hexagonal BaAl2In6 (space group P6/mmm) by ML-r²SCAN → real dielectric function ε_1(633 nm) -25
tetragonal AgNiPdPt (space group I-4m2) by ML-r²SCAN → real dielectric function ε_1(633 nm) -11
monoclinic ordered Hg0.8Zn0.2Te0.2Se0.8 (space group P2_1) by ML-r2SCAN+rVV10 → real dielectric function ε_1(633 nm) 11
monoclinic La2Ni2Ag3 (space group C2/m) by ML-r²SCAN → real dielectric function ε_1(633 nm) -1
hexagonal GdRh3Si2 (space group P6/mmm) by ML-r²SCAN → real dielectric function ε_1(633 nm) -3
La3Y4Pd3Au12 (space group P-42m) by ML-r²SCAN → real dielectric function ε_1(633 nm) -4
rhombohedral Y12AlGa2Ag (space group R3m) by ML-r²SCAN → real dielectric function ε_1(633 nm) -4
trigonal CrNbGaB (space group P-3m1) by ML-r²SCAN → real dielectric function ε_1(633 nm) 8